# ML estimates for known or invented materials (not first-principles results)

With ML-r²SCAN+rVV10, we obtain for a (112̄0)-oriented surface of trigonal CoNbTe₂ (space group P3m1) (from the bulk band edges) an ionization potential of 4.76 eV.

Calculations on C14H8Cu2N14 (space group P21/c) with ML-r²SCAN yield an ion-clamped dielectric constant of 3.29.

With ML-r²SCAN+U, we obtain for a (100)-oriented surface of β-KCeF₄ (from the bulk band edges) an ionization potential of 3.87 eV.

With ML-HSE, we obtain for a (111)-oriented surface of tetragonal Ca₃MgSe₄ (space group P4/mmm) (from the bulk band edges) an ionization potential of 5.23 eV.

With an ML model of a dielectric-dependent hybrid + spin-orbit coupling, we obtain for the interface of AgNbO₃ with SrHf₀.₂₅Sn₀.₇₅O₃, coherently strained to (001)-oriented LaAl₀.₇₅Sc₀.₂₅O₃ (remark: this method failed a lab check) a valence band step from SrHf₀.₂₅Sn₀.₇₅O₃ to AgNbO₃ of 1.64 eV.

With ML-HSE06 with spin-orbit coupling, we obtain for rhombohedral ZrTaN₃ (space group R3̄) an estimated band gap of 2.58 eV.

With ML-r²SCAN, we obtain for a dilute Fe solute in W (space group Im-3m) a solution enthalpy referenced to the pure solute element of 0.96 eV.

Calculations on monoclinic KBiGeSe₄ (space group P2₁/c) with ML-r²SCAN+rVV10 yield an effective mass of a hole (m*_h) of 1.32 m_0.